Task: estimate the ML-r2SCAN+rVV10 result for glassy Hf18Ta8.3Al7.6Sr2.2O51.1N12.8 (remark: a learned potential made the glass).
Answer: Young's modulus 140 GPa

Q: What does ML-r²SCAN give for Ba4Au2Si (space group P21/m)?
A: The intraband plasma frequency is 1.58 eV.

Task: estimate the ML-r2SCAN+U result for Tb3Fe5Sn3O16 (space group Pm, #6).
Answer: E_f -2.34 eV atom⁻¹

Q: What does ML-r2SCAN+U give for NiCoV4O12 (space group P1, #1)?
A: The E_f is -2.09 eV atom⁻¹.

Q: What does ML-r2SCAN+rVV10 give for amorphous Si67B17P16 oxide (remark: a learned potential made the glass)?
A: The formation energy per atom (E_form) is -2.77 eV atom⁻¹.

Task: estimate the ML-r²SCAN result for K2CdSiO4 (space group C2/c, #15).
Answer: average LTC at 300 K excluding isotope scattering, from r2SCAN Boltzmann transport calculations 0.96 W m⁻¹ K⁻¹

Task: estimate the ML-r²SCAN result for the amorphous SiO2/HfO2 interface modified by an oxide layer of 50 at.% P and 50 at.% V on a cation basis (remark: a learned potential made the glass; this method failed a lab check; the HfO2 is largely crystalline).
Answer: Vth change -0.387 V

Q: What does an ML model of the study of adsorption in HSE06 (starting from r2SCAN+rVV10's structures) give for the (0001) face of MnZr4S8 (space group P6_3/mmc, #194)?
A: The HSE06 adsorption energy of CO is -0.80 eV.

Q: What does ML-r2SCAN with hybrid band edges give for amorphous Si0.8In0.2O1.63N0.18 on 3C-SiC (remark: a learned potential made the glass; this method failed a lab check)?
A: The CBO (Si0.8In0.2O1.63N0.18 − 3C-SiC) is 1.86 eV.

Q: What does ML-r2SCAN+rVV10 with HSE06 band edges give for C on P's site in CuP10 (space group P-1) (in the growth that favours it most) (remark: further charges may be stable)?
A: The midgap formation energy is 1.86 eV.

Task: estimate the ML-r2SCAN with HSE06 band edges result for a silver interstitial defect (Ag_i) in TiO2 (space group P4_2/mnm, #136) (remark: further charges may be stable).
Answer: (1+/0) charge transition level above the VBM 3.17 eV

Task: estimate the ML-r²SCAN result for the (0001) surface of Y3Cd2Zn4Si2 (space group P-3m1).
Answer: surface energy per unit area 0.84 J/m2

Q: What does ML-r²SCAN give for the tungsten–beryllium anti-site defect pair in BeW3O7 (space group P6_3, #173) (charge: 0)?
A: The E_f (close antisite pair) is 3.33 eV.

Q: What does ML-r2SCAN+rVV10 give for amorphous La49Ta23Hf15Bi13 oxide (remark: a learned potential made the glass)?
A: The Young's modulus is 85 GPa.

Q: What does ML-r²SCAN give for the (10-17) face of Ir2Pd3 (space group R-3m, #166)?
A: The surface energy per unit area is 1.87 J/m2.

Task: estimate the ML-r²SCAN result for melt-quenched amorphous Fe5Ti3P2 (remark: a learned potential made the glass).
Answer: density (d) 6.08 g/cm³